Task: estimate the ML-r²SCAN result for trigonal La9Y4B3O24 (P3_221, trigonal).
Answer: electron mass (in the ab plane) 2.1 m_e

Q: What does ML-r²SCAN give for trigonal SrCa7Sc6Se2O23 (P31m, trigonal)?
A: The electron mass (in the ab plane) is 0.8 m_e.

Task: estimate the ML-r²SCAN result for rhombohedral Sr3Ir2O9 (R3m, rhombohedral).
Answer: electron mass (in the ab plane) 5 m_e

Task: estimate the ML-r²SCAN result for trigonal K2RhAgH6 (P-3m1, trigonal).
Answer: electron mass (in the ab plane) 1.1 m_e

Task: estimate the ML-r2SCAN+rVV10 result for rhombohedral CaPtBr6 (R-3m, rhombohedral).
Answer: electron mass (in the ab plane) 1.0 m_e

Q: What does ML-r²SCAN give for hexagonal Dy3Ga3C2O5 (P6_3/mmc, hexagonal)?
A: The electron mass (in the ab plane) is 0.3 m_e.

Task: estimate the ML-r2SCAN+rVV10 result for K2NaInBr6 (I4/m).
Answer: electron mass (in the ab plane) 0.5 m_e

Task: estimate the ML-r2SCAN+U result for rhombohedral Cr2FeGeO6 (R3, rhombohedral).
Answer: electron mass (in the ab plane) 5 m_e

Task: estimate the ML-r²SCAN result for rhombohedral Na4CrRh3S8 (R-3m, rhombohedral).
Answer: electron mass (in the ab plane) 0.5 m_e

Q: What does ML-r2SCAN+rVV10 give for rhombohedral Er7LaI12 (R-3, rhombohedral)?
A: The electron mass (in the ab plane) is 2.1 m_e.

Q: What does ML-r²SCAN give for rhombohedral LaAlO4 (R-3, rhombohedral)?
A: The electron mass (in the ab plane) is 3 m_e.

Q: What does ML-r²SCAN give for tetragonal ZnFe(SCN)4 (I-4, tetragonal)?
A: The electron mass (in the ab plane) is 6 m_e.

Task: estimate the ML-r2SCAN+U result for tetragonal Rb2MnV2O7 (P4_2/mnm, tetragonal).
Answer: electron mass (in the ab plane) 19 m_e

Q: What does ML-r2SCAN+U give for tetragonal PdCrVO6 (P4_2nm, tetragonal)?
A: The electron mass (in the ab plane) is 1.2 m_e.

Task: estimate the ML-r²SCAN result for Li7NbO6 (R3).
Answer: electron mass (in the ab plane) 5 m_e

Q: What does ML-r²SCAN give for trigonal Ba3Lu2SeO9 (P-3m1, trigonal)?
A: The electron mass (in the ab plane) is 0.5 m_e.

Task: estimate the ML-r2SCAN+rVV10 result for hexagonal Rb3Ru2Br9 (P6_3/mmc, hexagonal).
Answer: electron mass (in the ab plane) 7 m_e

Task: estimate the ML-r2SCAN+rVV10 result for RbIn2Te3 (R-3m).
Answer: electron mass (in the ab plane) 0.3 m_e

Q: What does ML-r2SCAN+rVV10 give for tetragonal Cs2GaAlTe4 (I-4, tetragonal)?
A: The electron mass (in the ab plane) is 0.7 m_e.

Q: What does ML-r²SCAN give for ZnSr3Ti4O12 (I4mm)?
A: The electron mass (in the ab plane) is 0.5 m_e.

Q: What does ML-r²SCAN give for hexagonal Li2Si10Cl10 (P6_422, hexagonal)?
A: The electron mass (in the ab plane) is 1.3 m_e.

Task: estimate the ML-r²SCAN result for trigonal ScBiO2Se (P3m1, trigonal).
Answer: electron mass (in the ab plane) 0.6 m_e

Q: What does ML-r2SCAN+rVV10 give for rhombohedral C9H6N12S4Cr4 (R3m, rhombohedral)?
A: The electron mass (in the ab plane) is 7 m_e.

Q: What does ML-r²SCAN give for tetragonal BaCa(SeCN)4 (I-4, tetragonal)?
A: The electron mass (in the ab plane) is 1.6 m_e.